Estimated by a model fitted to DFT

| formula | symmetry | system | functional | remark | result |
|---|---|---|---|---|---|
| Sc2O3 | Ia-3 | Sn migration by the interstitial mechanism, bixbyite, charge +2 | ML-predicted HSE06 | - | hopping barrier for long-range diffusion 1.61 eV |
| monoclinic HfO2 | - | C on O's site next to Li on Hf's site | surrogate HSE06 | shallow levels aren't counted | (+1/0) level measured from the valence band maximum 3.47 eV |
| ZnS | F-43m | mobile interstitial Cl [+3], zinc-blende | estimated r2SCAN | - | migration barrier 1.28 eV |
| bixbyite Y2O3 | - | first-neighbour pair formed by F on the O sublattice and W occupying one Y site | surrogate HSE06 | - | binding energy for all-neutral constituents 0.77 eV |
| LiTaO3 | R3c | Fe migration by the interstitial mechanism, rhombohedral, charge +1 | estimated r2SCAN | - | migration energy 1.21 eV |
| monoclinic Ga2O3 | - | V_Ga-F_i pair | ML-HSE06 | - | charge-neutral pair binding energy 2.17 eV |
| molybdenite (MoS2) | P63/mmc | complex of P substituting for S and a Sn atom occupying a Mo site | ML-estimated HSE06 | - | binding energy associated with P_S(-1) + Sn_Mo(-1) → P_S–Sn_Mo(-2) -0.26 eV |
| β-Si3N4 | - | C in place of one Si atom next to a Zr_Si substitution | ML-predicted HSE06 | - | binding energy (positive if they attract) (between neutral defects) 0.73 eV |